Surrogate-model predictions

surrogate HSE06 predicts that a complex of a vacancy left by a missing Mo atom and a single Y atom replacing Mo at nearest-neighbour separation in bulk 2H-MoS2 (remark: shallow levels aren't counted) has a ε(-1/-2) above the valence band maximum of 0.61 eV.

ML-HSE06 gives the Al_Ge-C_Ge complex in rutile GeO2 a binding energy (positive if they attract) (Fermi level at the conduction band's bottom) of 0.19 eV.

estimated r2SCAN predicts that Mg substituting C and migrating via a C vacancy in TiC (rock-salt) has a migration barrier of 4.72 eV.

ML-HSE06 gives the Al-on-Sn substitution in the first coordination shell of the Li_Sn substitutional defect in rutile SnO2 (space group P42/mnm) a binding energy (positive if they attract) (Al_Sn(0) + Li_Sn(+1) → Al_Sn–Li_Sn(+1)) of 1.24 eV.

ML-estimated HSE06 predicts that interstitial Cl next to interstitial Mn in alpha-Al2O3 has a binding energy (positive if they attract) (Cl_i(0) + Mn_i(+1) → Cl_i–Mn_i(+1)) of 1.13 eV.

ML-predicted HSE06 gives Be substituting for Ga in the first coordination shell of Ti substituting for Ga in wurtzite GaN an equilibrium binding energy at the conduction band's bottom of 0.25 eV.

estimated HSE06 gives a complex of arsenic in place of one gallium atom and an extra, interstitial fluorine atom in InGaZnO4 (space group P2/m) (an ordered alloy) (remark: shallow levels aren't counted) a transition level above valence band (+2/+1) of 0.11 eV.

ML-HSE06 predicts that interstitial Cu next to the Ga_Zr substitutional defect in monoclinic ZrO2 (remark: shallow levels aren't counted) has a -2/-3 level below the conduction band minimum of 0.02 eV.

ML-HSE06 gives the As_O-Hf_In pair in c-In2O3 (remark: shallow levels aren't counted) an energy of the +4/+2 transition below the conduction band bottom of 1.43 eV.

ML-HSE06 predicts that Au substituting for Si and the F_i defect side by side in 4H-SiC has a neutral binding energy of 2.46 eV.

estimated HSE06 gives the first-neighbour pair formed by W substituting for Hf and Ti substituting for Hf in monoclinic HfO2 (remark: shallow levels aren't counted) a +2/+1 transition level relative to the CBM (downward) of 2.79 eV.

ML-estimated HSE06 gives the nearest-neighbour pair of Cu at an interstitial site and Ge on the Y sublattice in cubic Y2O3 a binding energy (positive if they attract) (Ge_Y(-3) + Cu_i(-1) → Ge_Y–Cu_i(-4)) of 0.67 eV.